compound & symmetry & method & shear modulus [GPa] \\
\hline
tetragonal Pt$_{20}$In$_{10}$Ti$_{2}$Zr$_{3}$Mg$_{15}$ & P4/mmm, No. 123 & ML-r2SCAN meta-GGA & 49 \\
triclinic Zr$_{5}$LiTe$_{10}$ & P-1, No. 2 & ML-r2SCAN+rVV10 & 19.4 \\
triclinic C$_{15}$H$_{14}$BrMnN$_{2}$O$_{3}$S & P-1, No. 2 & ML-r2SCAN+rVV10 & 5.2 \\
tetragonal RhZnTi$_{2}$Mg$_{2}$ & I4/mmm, No. 139 & ML-r2SCAN+rVV10 & 50 \\